Surrogate-model predictions

ML-hybrid DFT (HSE06) gives the Li_i–Fe_i center in InGaZnO4 [P2/m, monoclinic] (alloy with ordered site occupancy) a complex binding energy for Fe_i (q = +3) + Li_i (q = +1) → (Fe_i-Li_i) (q = +4) (positive = bound) of -0.92 eV.